At the ML-r2SCAN meta-GGA level, Sn4IrZrSr2 (space group C2, no. 5) shows a plasma energy of 2.48 eV.
According to ML-r2SCAN meta-GGA, the (120) facet of SrO2 (space group Pna21, no. 33) (from the bulk band edges) has an ionization energy of 4.23 eV.